# Estimates from a network trained on simulations for known or invented materials (not first-principles results)

amorphous SiLaScOx (Si:La:Sc = 57:30:13) by ML-HSE06 (remark: a learned potential made the glass) → estimated band gap (tail states included) 5.78 eV
amorphous As oxynitride with 40% N by ML-HSE06 (remark: a learned potential made the glass) → estimated band gap (tail states included) 3.12 eV
amorphous Ge9Sb20Te71 by ML-HSE06 (remark: a learned potential made the glass) → estimated electronic gap not counting tail states 1.16 eV
amorphous Ge–Te (12 at.% Ge and 88 at.% Te) by ML-HSE06 (remark: a learned potential made the glass) → estimated electronic gap not counting tail states 1.19 eV
amorphous Sb57Ta43 oxynitride with 18% N by ML-HSE06 (remark: a learned potential made the glass) → estimated band gap (tail states included) 3.22 eV
amorphous Si63Al34Ti3 oxynitride with 9% N by ML-r²SCAN (remark: a learned potential made the glass) → estimated band gap (tail states included) 2.99 eV
amorphous As–Se–S (37 at.% As, 24 at.% Se and 39 at.% S) by ML-r2SCAN+D3 (remark: a learned potential made the glass) → estimated electronic gap not counting tail states 1.91 eV
amorphous AlSiTaTiOx (Al:Si:Ta:Ti = 50:31:14:5) by ML-r²SCAN (remark: a learned potential made the glass) → estimated band gap (tail states included) 3.42 eV
amorphous Sb10As5Se76Te9 by ML-HSE06 (remark: a learned potential made the glass) → estimated electronic gap not counting tail states 1.66 eV
amorphous Si60Al40 oxynitride with 10% N by ML-r²SCAN (remark: a learned potential made the glass) → estimated band gap (tail states included) 3.97 eV
amorphous Si60Y21Al19 oxynitride with 21% N by ML-HSE06 (remark: a learned potential made the glass) → estimated band gap (tail states included) 4.73 eV
amorphous Y61Si27Mg12 oxide by ML-HSE06 (remark: a learned potential made the glass) → estimated band gap (tail states included) 5.33 eV
amorphous S34Ga5Te61 by ML-HSE06 (remark: a learned potential made the glass) → estimated electronic gap not counting tail states 1.30 eV
amorphous Si56Te44 by ML-r2SCAN+D3 (remark: a learned potential made the glass) → estimated electronic gap not counting tail states 1.32 eV
amorphous SiYTiOx (Si:Y:Ti = 49:38:13) by ML-HSE06 (remark: a learned potential made the glass) → estimated band gap (tail states included) 4.70 eV
amorphous S72Mg28 oxynitride with 40% N by ML-HSE06 (remark: a learned potential made the glass) → estimated band gap (tail states included) 4.10 eV
amorphous As58La21Mg21 oxynitride with 22% N by ML-HSE06 (remark: a learned potential made the glass) → estimated band gap (tail states included) 3.83 eV
amorphous Si92Gd8 oxide by ML-HSE06 (remark: a learned potential made the glass) → estimated band gap (tail states included) 6.13 eV
amorphous SiLaAlOx (Si:La:Al = 43:29:28) by ML-r²SCAN (remark: a learned potential made the glass) → estimated band gap (tail states included) 4.41 eV
amorphous Sb–Se (26 at.% Sb and 74 at.% Se) by ML-r2SCAN+D3 (remark: a learned potential made the glass) → estimated electronic gap not counting tail states 0.97 eV
amorphous Y45Al31Ti17Si7 oxide by ML-HSE06 (remark: a learned potential made the glass) → estimated band gap (tail states included) 4.70 eV
amorphous Sb59La31Ti10 oxynitride with 14% N by ML-HSE06 (remark: a learned potential made the glass) → estimated band gap (tail states included) 3.39 eV
amorphous SbSe (atomic ratio Sb:Se = 30:70) by ML-HSE06 (remark: a learned potential made the glass) → estimated electronic gap not counting tail states 1.39 eV
amorphous Y-Si-Al-O-N (cation ratio Y:Si:Al = 40:37:23, N/(N+O) = 0.25) by ML-r²SCAN (remark: a learned potential made the glass) → estimated band gap (tail states included) 3.53 eV
amorphous Ge–Sb–Se (19 at.% Ge, 14 at.% Sb and 67 at.% Se) by ML-HSE06 (remark: a learned potential made the glass) → estimated electronic gap not counting tail states 2.22 eV
amorphous Si-Mg-O-N (cation ratio Si:Mg = 84:16, N/(N+O) = 0.37) by ML-r²SCAN (remark: a learned potential made the glass) → estimated band gap (tail states included) 3.51 eV
amorphous Ge–Sb–Se (29 at.% Ge, 17 at.% Sb and 54 at.% Se) by ML-HSE06 (remark: a learned potential made the glass) → estimated electronic gap not counting tail states 1.82 eV
amorphous Ta57La36Si7 oxide by ML-HSE06 (remark: a learned potential made the glass) → estimated band gap (tail states included) 4.99 eV
amorphous Si-Al-Lu-O-N (cation ratio Si:Al:Lu = 60:34:6, N/(N+O) = 0.4) by ML-r²SCAN (remark: a learned potential made the glass) → estimated band gap (tail states included) 3.45 eV
amorphous As24Ge10Ga7La59 by ML-r2SCAN+D3 (remark: a learned potential made the glass) → estimated electronic gap not counting tail states 2.24 eV
amorphous Si55Sc45 oxynitride with 34% N by ML-HSE06 (remark: a learned potential made the glass) → estimated band gap (tail states included) 4.19 eV
amorphous SiTiMgOx (Si:Ti:Mg = 42:31:27) by ML-HSE06 (remark: a learned potential made the glass) → estimated band gap (tail states included) 4.42 eV